Surrogate-model predictions

SrRuO3(010) grown on Mo2N(001) by ML-r2SCAN+rVV10 -> work per unit area to separate the interface into two free surfaces 3.2 J m-2
Cu2SnTe3(101) grown on Nb(110) by ML-r2SCAN+rVV10 -> work per unit area to separate the interface into two free surfaces 2.5 J m-2
Bi(0001) on top of GeO2(100) (rutile structure) by ML-r2SCAN+rVV10 (remark: this method failed a lab check: a work of adhesion's change between two substrates) -> reversible work per unit area to separate the interface into two free surfaces 0.3 J m-2
Sb(0001) grown on RbI(110) by ML-r2SCAN+rVV10 (remark: this method failed a lab check: work of separation) -> work per unit area to separate the interface into two free surfaces 0.2 J m-2
TaB2(0001) grown on Bi2Se3(0001) by ML-r2SCAN+rVV10 (remark: this method failed a lab check: work of separation) -> work per unit area to separate the interface into two free surfaces 2.6 J m-2
Fd-3m ZrMo2(100) on C2/c BiVO4(010) by ML-r2SCAN+rVV10 (remark: this method failed a lab check: work of separation) -> work per unit area to separate the interface into two free surfaces 2.9 J m-2
Zn(0001) grown on BeTe(100) by ML-r2SCAN+rVV10 (remark: this method failed a lab check: work of separation) -> work per unit area to separate the interface into two free surfaces 0.7 J m-2
TaSe3(10-2) grown on fcc Co(100) by ML-r2SCAN+rVV10 -> work per unit area to separate the interface into two free surfaces 2.1 J m-2
ScPd3(100) grown on HoTe(100) by ML-r2SCAN+rVV10 -> work per unit area to separate the interface into two free surfaces 2.4 J m-2
Pm-3m SrTl(110) on Fm-3m Ca(100) by ML-r2SCAN+rVV10 -> work per unit area to separate the interface into two free surfaces 1.1 J m-2
TiAlN2(001) [rock salt (100)] grown on YSe(100) by ML-r2SCAN+rVV10 -> work per unit area to separate the interface into two free surfaces 1 J m-2
CrB4(100) grown on AlP(110) by ML-r2SCAN+rVV10 (remark: this method failed a lab check: work of separation) -> work per unit area to separate the interface into two free surfaces 2.7 J m-2
TaN(10-10) [P-6m2] grown on Ni3S2(10-11) by ML-r2SCAN+rVV10 -> work per unit area to separate the interface into two free surfaces 1.2 J m-2
Sr(0001) grown on YScO3(110) by ML-r2SCAN+rVV10 (remark: this method failed a lab check: work of separation) -> work per unit area to separate the interface into two free surfaces 1.2 J m-2
Mo3Te4(01-12) grown on SrGa4(103) by ML-r2SCAN+rVV10 -> work per unit area to separate the interface into two free surfaces 0.7 J m-2
Ho(10-11) grown on CoPt(001) by ML-r2SCAN+rVV10 -> work per unit area to separate the interface into two free surfaces 4.4 J m-2